Surrogate-model predictions for real and hypothetical materials.

When CaCr12S6 [Cm, No. 8] is calculated with ML-r2SCAN, the bulk modulus is 55 GPa. When substitutional Ru on the Te site in BiSiTe3 [P-31m, No. 162] (under the most favorable growth conditions for the defect) is calculated with ML-r2SCAN+rVV10 with HSE06 band edges (remark: further charges may be stable), the formation energy with Fermi level in mid gap is 3.12 eV. When BaPd2PtAs2 [I4/mmm, No. 139] is calculated with ML-r2SCAN, the shear modulus is 29.9 GPa. We ran ML-r2SCAN+rVV10 on amorphous Ge30Si23Se47 (remark: a learned potential made the glass) and found that its formation energy is -0.15 eV/atom. We ran ML-r2SCAN+D4 on the (101) surface of Ta4InS2 [I4/mmm, No. 139] and found that its work function is 4.12 eV. When tetragonal tin dioxide (110)/orthorhombic CaNb2O4(100) is calculated with ML-r2SCAN+rVV10 (remark: this method failed a lab check), the work of separation is 1.79 J/m². We ran ML-HSE06 with spin–orbit coupling on the interface of Ga0.125In0.875As with Al0.625In0.375As, coherently strained to (001)-oriented Hg0.3125Mg0.6875S (remark: this method failed a lab check) and found that its electron barrier from the first layer into the second is 0.91 eV. We ran ML-r2SCAN on the (111) surface of CaSc2S4 [P2/m, No. 10] and found that its ionization potential is 5.66 eV. When β-Al1.5In0.5O3/β-AlGaO3 on β-Al0.25In0.25Ga1.5O3(010) is calculated with an ML model of a dielectric-dependent hybrid with spin–orbit coupling (remark: this method failed a lab check), the electron barrier from the first layer into the second is 0.22 eV. When amorphous Ti0.65Si0.32La0.03O0.993N0.662 is calculated with ML-HSE06 (remark: a learned potential made the glass), the estimated gap with tail states is 2.86 eV. When H in an interstitial position in Li4Ca2MgSi2As6 [C2/m, No. 12] (under the most favorable growth conditions for the defect) is calculated with ML-r2SCAN with HSE06 band edges (remark: further charges may be stable), the formation energy with Fermi level in mid gap is 1.40 eV. We ran ML-r2SCAN on ScTiSe3 [C2/m, No. 12] and found that its resistivity at 300 K is 106 μΩ cm. When trigonal MgAl2C2(0001) on top of mullite-type Bi2Al4O9(010) is calculated with ML-r2SCAN+rVV10 with HSE06 band edges, the valence offset (film less substrate) is 2.80 eV. We ran ML-HSE06 with spin–orbit coupling on the interface of Sn0.03125Ge0.96875 with Al0.9375Ga0.0625As0.9375Sb0.0625, coherently strained to (001)-oriented GaAs (remark: this method failed a lab check) and found that its hole barrier from the first layer into the second is 1.10 eV. When the (20-23) surface of La4TeS3 [P63/mmc, No. 194] is calculated with ML-r2SCAN, the surface energy is 0.87 J/m². We ran ML-r2SCAN+rVV10 on amorphous (In2O3)0.64(Ga2O3)0.36 (remark: a learned potential made the glass) and found that its Young's modulus is 111 GPa. We ran ML-r2SCAN and r2SCAN+rVV10 on Cu3NbTe2Se2 [Cmm2, No. 35] and found that its static permittivity is 8.5. We ran ML-r2SCAN on the (010) surface of Ba2Np4ZnIn2Ni6 [Cm, No. 8] and found that its surface energy is 0.97 J/m². When the V3Rh/indium arsenide (110) interface is calculated with ML-r2SCAN, the interface energy is 0.99 J/m². We ran ML-r2SCAN on the YNi/indium phosphide (001) interface and found that its interface energy is -1.69 J/m². We ran ML-PBEsol on the (10-11) surface of Sc2Co3Ge [P63/mmc, No. 194] and found that its work function is 3.36 eV. We ran ML-HSE06 on NaBiTiO4 [C2/m, No. 12] and found that its electronic permittivity is 4.00. When the (01-12) surface of Fe4Ga2O9 [P-3c1, No. 165] is calculated with ML-r2SCAN, the surface energy is 1.23 J/m². When the Sc2Pt/beryllium telluride (001) interface is calculated with ML-r2SCAN, the interface energy is -0.07 J/m².